formula  symmetry  case  theory  result
cubic ZnCuAgAu  F-43m  -  ML-r2SCAN  ε_2 at 1.5 eV excluding the intraband (Drude) term 1.36
tetragonal ZrIr  P4/mmm  neutral Zr vacancy defect (Vac(Zr)), Zr-rich  ML-r2SCAN  E_f (unrelaxed) 2.62 eV
SrLaMg2Ga  P4/mmm  -  ML-r2SCAN  reflectance at the dip minimum 52.6 %
rhombohedral K2Y2TmInCu4S9  R3  -  ML-r2SCAN  valence band DOS mass 3.10 m0